Surrogate-model predictions

ML-estimated r2SCAN+rVV10 run on tetragonal Ti5Te4(100)/trigonal CaSb2O6(10-11) (remark: this method failed a lab check: work of separation) finished: ideal work of separation (W_sep) = 1.31 J/m²
ML-estimated r2SCAN+rVV10 run on Pnma NiGe(001) on P63/mmc Os(0001) finished: ideal work of separation (W_sep) = 3.46 J/m²
ML-estimated r2SCAN+rVV10 run on cubic LaPb3(100)/cubic TiC(100) finished: ideal work of separation (W_sep) = 1.64 J/m²
ML-estimated r2SCAN+rVV10 run on trigonal SrGeTeO6(0001)/cubic Si(111) finished: ideal work of separation (W_sep) = 0.47 J/m²